Task: estimate the ML-r²SCAN+rVV10 with HSE06 band edges result for R-3m KLaO2(0001) on R-3m AgScO2(01-12).
Answer: VBO (KLaO$_2$ − AgScO$_2$) 2.4 eV

Task: estimate the ML-r²SCAN+rVV10 with HSE06 band edges result for SrCN$_2$(01$\bar{1}$2)/CsCuO(100), fit 3.
Answer: VBO (SrCN$_2$ − CsCuO) -1.1 eV